# Learned estimates of DFT results for materials that may not exist

With ML-r2SCAN+U and HSE06, we obtain for MnMg2Co3O8 (R3m) a largest thickness coupling k2 of 0.2 %. Calculations on trigonal V<sub>4</sub>Si<sub>15</sub>OsRu<sub>3</sub> (P3m1, No. 156) with ML-DFT (r2SCAN) yield a largest thickness coupling k2 of 0.3 %. With ML-DFT (r2SCAN), we obtain for monoclinic Cs<sub>2</sub>Al<sub>2</sub>TeS<sub>3</sub> (C2, No. 5) a largest thickness coupling k2 of 1.1 %. Calculations on orthorhombic Zn<sub>2</sub>CoO<sub>3</sub> (Imm2, No. 44) with ML-DFT (r2SCAN) yield a largest thickness coupling k2 of 3.9 %. Calculations on monoclinic SrCd(BO<sub>3</sub>)F (Cm, No. 8) with ML-DFT (r2SCAN) yield a largest thickness coupling k2 of 5.0 %. Calculations on Tl2S3 (I41md) with ML-r2SCAN+rVV10 and r2SCAN yield a largest thickness coupling k2 of 3.6 %. Calculations on cubic ordered AlAs<sub>0.75</sub>P<sub>0.25</sub> (P-43m, No. 215) with ML-r2SCAN+rVV10 and r2SCAN yield a largest thickness coupling k2 of 0.0 %. With ML-r2SCAN+rVV10 and r2SCAN, we obtain for orthorhombic Ag<sub>2</sub>HgTiS<sub>4</sub> (Pmn2<sub>1</sub>, No. 31) a largest thickness coupling k2 of 1.8 %. Calculations on orthorhombic Sr<sub>3</sub>LaTiCrO<sub>8</sub> (Amm2, No. 38) with ML-r2SCAN+U and HSE06 yield a largest thickness coupling k2 of 1.0 %. With ML-DFT (r2SCAN), we obtain for trigonal LuTiSbO<sub>6</sub> (P312, No. 149) a largest thickness coupling k2 of 0.0 %. With ML-r2SCAN+rVV10 and r2SCAN, we obtain for orthorhombic BaHgGeS<sub>4</sub> (Ama2, No. 40) a largest thickness coupling k2 of 0.6 %. With ML-r2SCAN+rVV10 and r2SCAN, we obtain for rhombohedral Ga<sub>7</sub>S<sub>10</sub> (R32, No. 155) a largest thickness coupling k2 of 0.0 %. Calculations on orthorhombic LaYO<sub>3</sub> (Pmc2<sub>1</sub>, No. 26) with ML-DFT (r2SCAN) yield a largest thickness coupling k2 of 1.1 %. Calculations on Si3GeTe3As4 (Pna21) with ML-DFT (r2SCAN) yield a largest thickness coupling k2 of 0.3 %. Calculations on SmV2YO6 (R3) with ML-r2SCAN+U and HSE06 yield a largest thickness coupling k2 of 2.0 %. With ML-r2SCAN+rVV10 and r2SCAN, we obtain for cubic Cd<sub>3</sub>BeS<sub>4</sub> (P-43m, No. 215) a largest thickness coupling k2 of 0.9 %.